A fitted model's guesses:

ML-r2SCAN+rVV10 gives amorphous Mg₀.₉₅Hf₀.₀₅O₁.₀₅ (remark: a learned potential made the glass) an elastic modulus (E) of 128 GPa.
ML-r2SCAN with HSE06 band edges gives O vacancy in Ca3Pt2O7 (Cmc21) (in the growth that favours it most) (remark: further charges may be stable) an E_form (E_F at midgap) of 1.58 eV.
ML-HSE06 predicts that CuMnS2 (R3m) has an estimated bandgap energy of 0.00 eV.
ML-r2SCAN with HSE06's shift gives amorphous As₁₇Se₅₅Zn₂₈ (remark: a learned potential made the glass; this method failed a lab check) an estimated Tauc band gap of 1.77 eV.
ML-G0W0 with spin-orbit coupling predicts that NaNb₂AgSe₄O₁₄ (Pccn, #56) has an estimated bandgap energy of 3.92 eV.
ML-r²SCAN predicts that the amorphous SiO₂/HfO₂ interface modified by a layer of thallium oxide (remark: a learned potential made the glass; this method failed a lab check; the HfO2 is largely crystalline) has a shift in threshold voltage of -1.157 V.
ML-r2SCAN+rVV10 predicts that amorphous Hf57Sn20Bi18Ge5 oxide (remark: a learned potential made the glass) has a formation energy E_f of -2.88 eV per atom.
ML-r2SCAN+rVV10 gives Rb2NbO2Cl4 (I4/mmm) an estimated bandgap energy of 2.17 eV.